Machine-learning estimates, not calculations

{"compound": "ferroelectric orthorhombic HfO₂", "system": "complex formed by a substitutional Ca impurity at the Hf site and a substitutional N impurity at the O site", "method": "ML-estimated DFT-HSE06", "binding energy (positive if they attract) (Fermi level at mid-gap) [eV]": -0.67}
{"compound": "alpha-Al₂O₃", "system": "complex formed by a substitutional Br impurity at the O site and a substitutional F impurity at the O site", "method": "ML-DFT-HSE06", "binding energy (positive if they attract) (Br_O(+1) + F_O(+1) → Br_O–F_O(+2)) [eV]": -0.17}
{"compound": "Si", "system": "complex formed by Cu at an interstitial site and F at an interstitial site", "method": "estimated DFT-HSE06", "binding energy (positive if they attract) (between neutral defects) [eV]": 1.43}
{"compound": "3C-SiC", "space_group": "F4̄3m, No. 216", "system": "complex formed by Cu at an interstitial site and the Si self-interstitial", "method": "estimated DFT-HSE06", "binding energy (positive if they attract) (between neutral defects) [eV]": 1.77}
{"compound": "wurtzite GaN", "space_group": "P63mc", "system": "Si on Ga's site next to interstitial Ni", "method": "ML-DFT-HSE06", "binding energy (positive if they attract) (Si_Ga(+1) + Ni_i(+2) → Si_Ga–Ni_i(+3)) [eV]": -1.25}
{"compound": "ordered Hf₀.₅Zr₀.₅O₂", "space_group": "Pc, No. 7", "system": "complex formed by a substitutional Ge impurity at the Hf site and the Hf self-interstitial, an ordered alloy", "method": "estimated DFT-HSE06", "binding energy (positive if they attract) (Ge_Hf(-2) + Hf_i(+2) → Ge_Hf–Hf_i(0)) [eV]": 2.29}
{"compound": "β-Ga₂O₃", "space_group": "C2/m, No. 12", "system": "complex formed by a substitutional Cd impurity at the Ga site and H at an interstitial site", "method": "ML-estimated DFT-HSE06", "binding energy (positive if they attract) (between neutral defects) [eV]": 3.96}
{"compound": "alpha-quartz SiO₂", "system": "complex formed by a substitutional F impurity at the O site and K at an interstitial site", "method": "ML-predicted DFT-HSE06", "binding energy (positive if they attract) (F_O(+1) + K_i(+1) → F_O–K_i(+2)) [eV]": -0.86}